Approximate values from a learned model for real and hypothetical materials (not calculations):

ML-r2SCANh run on Mg₂SnGeN₄ in I4̄, no. 82 finished: optical dielectric constant = 4.90
ML-DFT (r2SCAN) run on MoO3 in C2/m finished: high-frequency dielectric constant ε∞ (r2SCAN) = 4.61
ML-hybrid DFT (HSE06) run on SrBiBP₂O₈(OH)₂ in C2/c, no. 15 finished: optical dielectric constant = 3.02
ML-hybrid DFT (HSE06) run on LaCrOTe in Cc finished: optical dielectric constant = 8.2
ML-hybrid DFT (HSE06) run on RbCrS₂ in C2/c, no. 15 finished: optical dielectric constant = 4.70
ML-DFT (r2SCAN) run on V₆Ni₂Ag₄O₁₉ in C2/m, no. 12 finished: high-frequency dielectric constant ε∞ (r2SCAN) = 5.43
ML-hybrid DFT (HSE06) run on BiMgF₅ in C2/c, no. 15 finished: optical dielectric constant = 2.38
ML-hybrid DFT (HSE06) run on Tl₂NpW₃O₁₂ in R3̄m, no. 166 finished: optical dielectric constant = 5.03